Li2SiTeSe2 (space group Cmc21) / ML-r2SCAN+rVV10 (remark: without LO-TO splitting) / ω<sub>max</sub>(Γ) 454 cm-1
H9 Li5 Pd2 (space group P2/c) / ML-DFT (r2SCAN) (remark: without LO-TO splitting) / ω<sub>max</sub>(Γ) 1893 cm-1
Cu2LaAlSe4 (space group I-42m) / ML-DFT (r2SCAN) (remark: without LO-TO splitting) / ω<sub>max</sub>(Γ) 350 cm-1
Rb2PdI4 (space group P4/mmm) / ML-r2SCAN+rVV10 (remark: without LO-TO splitting) / ω<sub>max</sub>(Γ) 191 cm-1